Machine-learning estimates for known or invented materials.

rhombohedral LiBiS2 (R-3m, rhombohedral)
functional: ML-DFT (r2SCAN)
valence-band hole effective mass within the ab plane: 0.87 m_e

hexagonal BiOF (bismuth oxide fluoride) (P63mc, hexagonal)
functional: ML-r2SCAN+rVV10
valence-band hole effective mass within the ab plane: 2.65 m_e

rhombohedral Zn2InTaO6 (R3, rhombohedral)
functional: ML-DFT (r2SCAN)
valence-band hole effective mass within the ab plane: 2.56 m_e

tetragonal SnPt2Se3 (P41212, tetragonal)
functional: ML-r2SCAN+rVV10
valence-band hole effective mass within the ab plane: 0.83 m_e

trigonal Y2Bi4S9 (P-3c1, trigonal)
functional: ML-r2SCAN+rVV10
valence-band hole effective mass within the ab plane: 0.65 m_e

rhombohedral Na2Li2AcLaAg2Cl12 (R3, rhombohedral)
functional: ML-r2SCAN+rVV10
valence-band hole effective mass within the ab plane: 7.6 m_e

CsLiTaTlO4 (I-42m)
functional: ML-DFT (r2SCAN)
valence-band hole effective mass within the ab plane: 2.71 m_e

tetragonal Li2Mg2Tl3InF16 (P42nm, tetragonal)
functional: ML-DFT (r2SCAN)
valence-band hole effective mass within the ab plane: 3.3 m_e

rhombohedral Pb(CO3)2 (R-3, rhombohedral)
functional: ML-r2SCAN+U+rVV10
valence-band hole effective mass within the ab plane: 3.9 m_e

Dy5C2Br9 (P63mc)
functional: ML-r2SCAN+rVV10
valence-band hole effective mass within the ab plane: 9.5 m_e

rhombohedral Ca9Y5Mg6N15 (R3, rhombohedral)
functional: ML-DFT (r2SCAN)
valence-band hole effective mass within the ab plane: 2.50 m_e

rhombohedral CaAg2SiSe4 (R-3, rhombohedral)
functional: ML-r2SCAN+rVV10
valence-band hole effective mass within the ab plane: 0.58 m_e

tetragonal Ba2GeSe2F2 (P-4m2, tetragonal)
functional: ML-r2SCAN+rVV10
valence-band hole effective mass within the ab plane: 0.93 m_e

rhombohedral NaRbAl2Cl8 (R-3, rhombohedral)
functional: ML-r2SCAN+rVV10
valence-band hole effective mass within the ab plane: 10.8 m_e

rhombohedral K4ZnAs2 (R-3m, rhombohedral)
functional: ML-r2SCAN+rVV10
valence-band hole effective mass within the ab plane: 3.4 m_e

Ga2SiO (I-42d)
functional: ML-DFT (r2SCAN)
valence-band hole effective mass within the ab plane: 0.58 m_e

DyMnTaO6 (P312)
functional: ML-r2SCAN+U
valence-band hole effective mass within the ab plane: 4.9 m_e

rhombohedral Cs2LiAlF6 (R-3m, rhombohedral)
functional: ML-r2SCAN+U
valence-band hole effective mass within the ab plane: 13.0 m_e

tetragonal Ag2GeIF5 (I4mm, tetragonal)
functional: ML-DFT (r2SCAN)
valence-band hole effective mass within the ab plane: 1.25 m_e

SrCdS2 (I4/m)
functional: ML-r2SCAN+rVV10
valence-band hole effective mass within the ab plane: 1.89 m_e

tetragonal Fr4CdV5O15Cl (P4, tetragonal)
functional: ML-DFT (r2SCAN)
valence-band hole effective mass within the ab plane: 7.0 m_e

rhombohedral Mg2InSbO6 (R3, rhombohedral)
functional: ML-DFT (r2SCAN)
valence-band hole effective mass within the ab plane: 4.9 m_e

Sr(BF4)2 (P-3m1)
functional: ML-r2SCAN+rVV10
valence-band hole effective mass within the ab plane: 10.9 m_e

tetragonal Rb6Ge2HPtAu (P-4, tetragonal)
functional: ML-r2SCAN+rVV10
valence-band hole effective mass within the ab plane: 3.9 m_e

rhombohedral H2Si2O3 (HSQ) (R-3, rhombohedral)
functional: ML-r2SCAN+rVV10
valence-band hole effective mass within the ab plane: 7.7 m_e

tetragonal LiCeTiO4 (P4/nmm, tetragonal)
functional: ML-r2SCAN+U
valence-band hole effective mass within the ab plane: 6.6 m_e

ThHPoI (R3m)
functional: ML-r2SCAN+rVV10
valence-band hole effective mass within the ab plane: 0.70 m_e

rhombohedral K2TiSnBr2O10 (R3, rhombohedral)
functional: ML-DFT (r2SCAN)
valence-band hole effective mass within the ab plane: 10.1 m_e

trigonal GaAlSeTe (P3m1, trigonal)
functional: ML-r2SCAN+rVV10
valence-band hole effective mass within the ab plane: 1.10 m_e

hexagonal La3MgInSe7 (P63, hexagonal)
functional: ML-r2SCAN+rVV10
valence-band hole effective mass within the ab plane: 1.21 m_e

tetragonal Ba2Ca2BiSbS (I4mm, tetragonal)
functional: ML-r2SCAN+rVV10
valence-band hole effective mass within the ab plane: 0.57 m_e

Na4CaAs2 (R-3m)
functional: ML-r2SCAN+rVV10
valence-band hole effective mass within the ab plane: 1.07 m_e